Machine-learning estimates, not calculations

Crystal, Symmetry, Case, Method, Result
polar orthorhombic HfO2, Pca21, fluorine replacing an oxygen atom next to lithium at a hafnium site, estimated HSE06, complex binding energy for total charge 0 0.96 eV
"crystalline InGaZnO4, with Ga and Zn ordered in rows", -, cadmium in place of one gallium atom paired with sodium on the zinc site, estimated HSE06, binding energy (Fermi level at the conduction band's bottom) -0.38 eV
3C-SiC, F-43m, nearest-neighbor pair of a chromium interstitial and substitutional beryllium on the silicon sublattice, ML-estimated HSE06, binding energy for Be_Si(0) + Cr_i(+2) → Be_Si–Cr_i(+2) 3.12 eV
bixbyite In2O3, Ia-3, Si-on-O substitution and a vacancy left by a missing In atom side by side, ML-HSE06, complex binding energy for total charge +1 6.57 eV